| crystal | symmetry | method | result |
|---|---|---|---|
| orthorhombic CoNiSi | Pnma | ML-r2SCAN, quasi-harmonic to first order | mean linear thermal expansion coefficient at 300 K from r2SCAN 10.5 ppm/K |
| Y10Sn3SbPt5 | P2 | ML-r2SCAN | average linear thermal expansion coefficient at 300 K 10.7 ppm/K |
| orthorhombic MoAs (molybdenum monoarsenide) | Pnma | ML-r2SCAN, quasi-harmonic to first order | mean linear thermal expansion coefficient at 300 K from r2SCAN 8.1 ppm/K |
| monoclinic C₄H₁₈B₁₂ | C2/c | ML-r2SCAN | average linear thermal expansion coefficient at 300 K 26.9 ppm/K |
| Ti4Mo4SN7 | Fm-3m | ML-r2SCAN | average linear thermal expansion coefficient at 300 K 8.1 ppm/K |
| orthorhombic P₂O₅ (phosphorus pentoxide) | Pmmn | ML-r2SCAN+rVV10 | average linear thermal expansion coefficient at 300 K 11.2 ppm/K |
| tetragonal Rb₂Ba₃VN₉ | I4̄ | ML-r2SCAN, quasi-harmonic to first order | mean linear thermal expansion coefficient at 300 K from r2SCAN 19.8 ppm/K |
| Hf2Sb2O7 | Ima2 | ML-r2SCAN, quasi-harmonic to first order | mean linear thermal expansion coefficient at 300 K from r2SCAN 5.2 ppm/K |
| Ta6Cu8Be15 | Fm-3m | ML-r2SCAN, quasi-harmonic to first order | mean linear thermal expansion coefficient at 300 K from r2SCAN 8.5 ppm/K |
| cubic SrSc₂S₄ | Fd3̄m | ML-r2SCAN, quasi-harmonic to first order | mean linear thermal expansion coefficient at 300 K from r2SCAN 7.9 ppm/K |
| rhombohedral CaPtSe₃ | R3̄ | ML-r2SCAN, quasi-harmonic to first order | mean linear thermal expansion coefficient at 300 K from r2SCAN 8.6 ppm/K |
| triclinic Sr₃La₆Sc₆In₅N₇ | P1 | ML-r2SCAN, quasi-harmonic to first order | mean linear thermal expansion coefficient at 300 K from r2SCAN 9.5 ppm/K |